## Fe2V2O7(001) in P-1, from the bulk band edges
ML-r2SCAN+U results
ionisation energy: 5.58 eV